Surrogate-model predictions

Compound & Method & Remark & W$_{sep}$ [J m⁻²] \\
\hline
hexagonal Tc (0001) deposited on trigonal Ti$_{3}$O (0001) & ML-r²SCAN+rVV10 & - & 5.33 \\
hexagonal YGa$_{2}$ (10$\bar{1}$1) deposited on MAX-phase Ti$_{2}$GaN (0001) & ML-r²SCAN+rVV10 & - & 3.33 \\
rhombohedral NiS (11$\bar{2}$0) deposited on TaN (11$\bar{2}$0) (P$\bar{6}$2m) & ML-r²SCAN+rVV10 & - & 0.83 \\
Pm-3m HoMg(100) on Im-3m Li(110) & ML-r²SCAN+rVV10 & - & 1.38 \\
cubic ScNiSb (110) deposited on cubic GaSb (110) & ML-r²SCAN+rVV10 & - & 2.05 \\
CsCl-type NdZn (110) deposited on orthorhombic Zr$_{2}$Se (100) & ML-r²SCAN+rVV10 & - & 1.68 \\
I41/amd TaBO4(100) on I-42d CuAlSe2(101) & ML-r²SCAN+rVV10 & - & 0.66 \\
tetragonal Ir$_{3}$Si (101) deposited on cubic ZrO$_{2}$ (111) & ML-r²SCAN+rVV10 & this method failed a lab check: work of separation & 1.37 \\